Estimates for ideal, clean interfaces

NbN(001) (rock salt type)–Al(111) interface | surrogate r2SCAN+rVV10 (remark: this method has passed no lab check, and failed one on pairs that react) | work of separation: 1.76 J/m²
hexagonal C(0001)/tetragonal Co₂B(211) stack | surrogate r2SCAN+rVV10 | work of separation: 0.25 J/m²
hexagonal WC(112̄0)/trigonal MgI₂(0001) stack | surrogate r2SCAN+rVV10 (remark: this method failed a lab check: work of separation) | work of separation: 0.39 J/m²
Pm-3m YZn(100) on Fd-3m Si(100) | surrogate r2SCAN+rVV10 (remark: this method failed a lab check: work of separation) | work of separation: 2.83 J/m²
Fm-3m LaSb(100) on Fm-3m TbAs(100) | surrogate r2SCAN+rVV10 | work of separation: 0.95 J/m²
Pm-3m TiRe(111) on Fm-3m KF(100) | surrogate r2SCAN+rVV10 (remark: this method failed a lab check: work of separation) | work of separation: 0.78 J/m²
orthorhombic ScGe₂(010)/cubic PbTe(111) stack | surrogate r2SCAN+rVV10 (remark: this method failed a lab check: work of separation) | work of separation: 1.12 J/m²
R-3m TlErS2(0001) on Fm-3m LiF(100) | surrogate r2SCAN+rVV10 | work of separation: 0.17 J/m²
orthorhombic Cu₃Sn(100)/cubic PbS(110) stack | surrogate r2SCAN+rVV10 (remark: this method failed a lab check: work of separation) | work of separation: 0.81 J/m²
β-Co(111)/cubic K₂O(111) stack | surrogate r2SCAN+rVV10 (remark: this method failed a lab check: work of separation) | work of separation: 0.67 J/m²
N-ended Ti₃AlN(001) (antiperovskite type)–Pd(111) interface | surrogate r2SCAN+rVV10 (remark: this method has passed no lab check, and failed one on pairs that react) | work of separation: 4.1 J/m²
antifluorite Na₂O(111)/distorted antiperovskite Ca₃AsN(110) stack | surrogate r2SCAN+rVV10 | work of separation: 0.83 J/m²
Im-3m Mo(110) on Pm-3m Sc3InN(110) | surrogate r2SCAN+rVV10 | work of separation: 2.66 J/m²
sillenite-type Bi₁₂SiO₂₀(100)/orthorhombic SrGd₂O₄(001) stack | surrogate r2SCAN+rVV10 | work of separation: 1.29 J/m²
orthorhombic Ag₂O₃(010)/cubic PbS(110) stack | surrogate r2SCAN+rVV10 | work of separation: 1.49 J/m²
cubic Pd₃Sn(100)/hexagonal Zr₃Al₃C₅(0001) stack | surrogate r2SCAN+rVV10 | work of separation: 4.01 J/m²
hexagonal MoP(101̄0)/inverse perovskite Ti₃AlN(100) stack | surrogate r2SCAN+rVV10 | work of separation: 3.2 J/m²
hexagonal MoP(101̄1)/hexagonal Ho(101̄1) stack | surrogate r2SCAN+rVV10 | work of separation: 3.46 J/m²
body-centered cubic W(100)/tetragonal BaAu₂O₄(101) stack | surrogate r2SCAN+rVV10 (remark: this method failed a lab check: work of separation) | work of separation: 2.99 J/m²
cubic GaN(100)/chalcopyrite-type ZnSnSb₂(100) stack | surrogate r2SCAN+rVV10 | work of separation: 2.48 J/m²
P63/mmc Ti2GaN(0001) on Fd-3m ZrW2(111) | surrogate r2SCAN+rVV10 | work of separation: 5.82 J/m²
hexagonal Hf₅Ge₃(0001)/fcc Cu(110) stack | surrogate r2SCAN+rVV10 | work of separation: 3.71 J/m²
hexagonal LaGa₂(101̄2)/bcc Cr(110) stack | surrogate r2SCAN+rVV10 | work of separation: 2.82 J/m²
I4/mmm Ca2ZnN2(001) on P-3m1 SrMg2N2(10-11) | surrogate r2SCAN+rVV10 | work of separation: 1.6 J/m²
hexagonal NbSi₂(0001)/cubic ZnTe(111)A stack | surrogate r2SCAN+rVV10 (remark: this method failed a lab check: work of separation) | work of separation: 1.14 J/m²
R-3m PtTe(0001) on Pnma SrZnO2(001) | surrogate r2SCAN+rVV10 (remark: this method failed a lab check: work of separation) | work of separation: 0.65 J/m²
cubic BaO(100)/B1 CdO(100) stack | surrogate r2SCAN+rVV10 | work of separation: 0.71 J/m²
Fm-3m ThGe(100) on I-4 Ni3P(110) | surrogate r2SCAN+rVV10 | work of separation: 2.62 J/m²
cubic Ir(100)/hexagonal MoC(101̄0) stack | surrogate r2SCAN+rVV10 | work of separation: 5.48 J/m²
monoclinic TaSb₂(001)/cubic TmAu(100) stack | surrogate r2SCAN+rVV10 | work of separation: 2.83 J/m²
orthorhombic Ni₃B(011)/fcc Cu(100) stack | surrogate r2SCAN+rVV10 | work of separation: 3.69 J/m²
trirutile ZnSb₂O₆(100)/orthorhombic Si₂N₂O(010) stack | surrogate r2SCAN+rVV10 | work of separation: 3.24 J/m²